ML estimates for possibly hypothetical materials:

formula; space group; system; functional; result
Cs2CaGeBr6; Fm-3m, No. 225; at 300 kelvin; ML-r²SCAN+rVV10; isotopically pure lattice thermal conductivity 0.54 W/(m K)
AgAlO2; I-42d, No. 122; at 300 kelvin; ML-DFT-r2SCAN; isotopically pure lattice thermal conductivity 1.82 W/(m K)
Sb2SeSI2; Pm, No. 6; at 300 kelvin; ML-r²SCAN+rVV10; isotopically pure lattice thermal conductivity 0.89 W/(m K)
Y3MgVSiS9; P3; at 300 K; ML-DFT-r2SCAN; isotopically pure lattice thermal conductivity 1.77 W/(m K)
CdGaSbSe; R3m, No. 160; at 300 kelvin; ML-r²SCAN+rVV10; isotopically pure lattice thermal conductivity 9.3 W/(m K)
Ba9Ti7Mn2Nb7O47; P-31c, No. 163; at 300 kelvin; ML-r²SCAN+U; isotopically pure lattice thermal conductivity 1.93 W/(m K)
Hf32O15N32; P1, No. 1; temperature: 300; ML-DFT-r2SCAN; mean lattice thermal conductivity with one isotope of each element at 300 K by the Boltzmann equation in r2SCAN 7.9 W/(m K)
Ba3Sc2P4; Pmc21; at 300 K; ML-DFT-r2SCAN; isotopically pure lattice thermal conductivity 1.64 W/(m K)
MgSnO2F2; Pmmm, No. 47; at 300 kelvin; ML-DFT-r2SCAN; isotopically pure lattice thermal conductivity 14.4 W/(m K)
Mo3SClF23; I4mm; -; ML-DFT-r2SCAN; mean lattice thermal conductivity with one isotope of each element at 300 K by the Boltzmann equation in r2SCAN 0.51 W/(m K)
ordered Ga0.75Al0.25Se; P6_3mc, No. 186; at 300 kelvin; ML-DFT-r2SCAN; isotopically pure lattice thermal conductivity 17.1 W/(m K)
Cr3InS6; R3; -; ML-DFT-r2SCAN; mean lattice thermal conductivity with one isotope of each element at 300 K by the Boltzmann equation in r2SCAN 7.5 W/(m K)
Ag2MnGeS4; Pna2_1, No. 33; temperature: 300; ML-r²SCAN+rVV10; mean lattice thermal conductivity with one isotope of each element at 300 K by the Boltzmann equation in r2SCAN 0.56 W/(m K)
CdF2; Pnnm, No. 58; at 300 kelvin; ML-r²SCAN+rVV10; isotopically pure lattice thermal conductivity 3.5 W/(m K)
BiCoO3; R3c, No. 161; -; ML-DFT-r2SCAN; mean lattice thermal conductivity with one isotope of each element at 300 K by the Boltzmann equation in r2SCAN 5.9 W/(m K)
K2CdSiSe4; I-4; at 300 K; ML-DFT-r2SCAN; isotopically pure lattice thermal conductivity 0.44 W/(m K)